Estimated by a model fitted to DFT

{"formula": "tetragonal ZrO2", "case": "N_O-V_O pair carrying total charge -1", "xc": "estimated HSE06", "diffusion barrier [eV]": 2.46}
{"formula": "InGaZnO4", "sg": "P2/m, monoclinic", "case": "vanadium interstitial migration, ordered crystalline, 3+ charge state", "xc": "ML-HSE", "migration barrier [eV]": 1.16}
{"formula": "ZrSiO4", "case": "Ta(i), q = +2, zircon-type", "xc": "ML-predicted r2SCAN", "migration barrier [eV]": 0.52}
{"formula": "BN", "sg": "F-43m", "case": "Pt migration by the interstitial mechanism, zinc-blende, charge +2", "xc": "estimated r2SCAN", "long-range migration barrier [eV]": 2.39}
{"formula": "YF3", "case": "interstitial Sb [+3], orthorhombic", "xc": "estimated r2SCAN", "migration barrier [eV]": 1.66}
{"formula": "MgO", "sg": "Fm-3m", "case": "+5 state of Nb_i, rock-salt", "xc": "ML-r2SCAN", "activation energy for migration [eV]": 3.59}
{"formula": "3C-SiC", "case": "La_Si–V_Si pair in charge state +3", "xc": "surrogate r2SCAN", "migration barrier [eV]": 5.91}
{"formula": "BAs", "case": "Re_B with a neighbouring V_B in charge state -1, zinc-blende", "xc": "ML-r2SCAN", "diffusion barrier [eV]": 3.66}
{"formula": "ZnSe", "sg": "F-43m", "case": "P migration by the interstitial mechanism, zinc-blende, charge +5", "xc": "ML-r2SCAN", "migration barrier [eV]": 2.26}
{"formula": "AlAs", "case": "mobile interstitial Ga [0], zinc-blende", "xc": "ML-predicted HSE06", "migration energy [eV]": 1.31}
{"formula": "TiO2", "sg": "I41/amd", "case": "substitutional P on the O sublattice diffusing with a O vacancy carrying total charge +1, anatase", "xc": "estimated r2SCAN", "migration enthalpy [eV]": 2.09}
{"formula": "Ge", "sg": "Fd-3m", "case": "interstitial Ni atoms in the +1 charge state, diamond-cubic", "xc": "ML-predicted HSE06", "migration barrier [eV]": 0.18}
{"formula": "β-Si3N4", "case": "Ta(i) carrying total charge 0", "xc": "surrogate HSE06", "kinetic barrier to long-range diffusion [eV]": 1.06}
{"formula": "Y2O3", "sg": "Ia-3", "case": "Lu migration by the interstitial mechanism, bixbyite, charge +1", "xc": "ML-predicted r2SCAN", "migration barrier [eV]": 1.89}
{"formula": "ZnTe", "case": "S_Te–V_Te pair, q = +2, zinc-blende", "xc": "ML-HSE06", "migration energy [eV]": 1.46}
{"formula": "BeO", "sg": "P63mc", "case": "S_O with a neighbouring V_O [+2], wurtzite", "xc": "ML-estimated HSE06", "diffusion barrier [eV]": 2.57}